At the ML-r²SCAN+rVV10 with HSE06 band edges level, h-BN monolayer/Ti (0001) (remark: this method failed a lab check) shows an n-type barrier height of 1.91 eV.
According to ML-r²SCAN+rVV10 with HSE06 band edges, ZrSe$_2$ monolayer/PdBi$_2$ (remark: this method failed a lab check) has an n-type barrier height of 0.22 eV.
According to ML-r²SCAN+rVV10 with HSE06 band edges, BiOCl monolayer/PtTe (remark: this method failed a lab check) has an n-type barrier height of 0.15 eV.
According to ML-r²SCAN+rVV10 with HSE06 band edges, ZrSe$_3$ monolayer/NiAl (110) (remark: this method failed a lab check) has an n-type barrier height of 0.23 eV.
At the ML-r²SCAN+rVV10 with HSE06 band edges level, BiOBr monolayer/Au (110) (remark: this method failed a lab check) shows an n-type barrier height of -0.28 eV.
At the ML-r²SCAN+rVV10 with HSE06 band edges level, monolayer GeS on Pd(100) (remark: this method failed a lab check) shows an n-type barrier height of 0.99 eV.
According to ML-r²SCAN+rVV10 with HSE06 band edges, BiOCl monolayer/HfTe$_2$ (remark: this method failed a lab check) has an n-type barrier height of 0.19 eV.
At the ML-r²SCAN+rVV10 with HSE06 band edges level, WSi$_2$N$_4$ monolayer/Pd (111) (remark: this method failed a lab check) shows an n-type barrier height of 1.34 eV.